ML-r2SCAN gives Sc2Si2O7 [Pnma, orthorhombic] (remark: without LO-TO splitting) a highest zone-center phonon of 1113 cm-1.
ML-r2SCAN predicts that a neutral Si monovacancy in SiGe2O6 [P-1, triclinic] (Si-rich conditions) has a formation energy of 13.6 eV.
ML-r2SCAN+rVV10 gives the HfN(100)/single-layer α-In2Se3 (tetrahedral In down) contact a unrelaxed work of separation of 2.1 J/m².
ML-RPBE gives a (10-10)-oriented surface of LaPdBi [P6_3/mmc, hexagonal] a work function of 3.2 eV.
ML-r2SCAN predicts that a (001)-oriented surface of Ca3Bi2N2 [C2/m, monoclinic] has a work function of 3.8 eV.
ML-r2SCAN predicts that Mg2AlAs3 [I-4m2] has an electronic permittivity by r2SCAN of 9.
ML-r2SCAN+rVV10 predicts that FrRbI2 [R-3m, rhombohedral] has an estimated band gap of 4.2 eV.
ML-r2SCAN predicts that melt-quenched amorphous 56.6SiO2-27.7MgO-10.4La2O3-5.2Al2O3 (mol%) (remark: a learned potential made the glass) has a formation energy of -3.1 eV/atom.